Estimated by a model fitted to DFT

Q: What does estimated r2SCAN+rVV10 give for B1 NaI(100) grown on tetragonal BAsO4(100)?
A: The work of separation is 0.24 J/m².

Q: What does estimated r2SCAN+rVV10 give for L21 Co2FeAl(100) grown on hexagonal Zr(0001)?
A: The work of separation is 5.06 J/m².

Q: What does estimated r2SCAN+rVV10 give for fcc Au(111) grown on CrB-type NiB(010)?
A: The work of separation is 2.31 J/m².

Q: What does estimated r2SCAN+rVV10 give for hexagonal Mg(10-10) grown on cementite-type Cr3C(001)?
A: The work of separation is 3.14 J/m².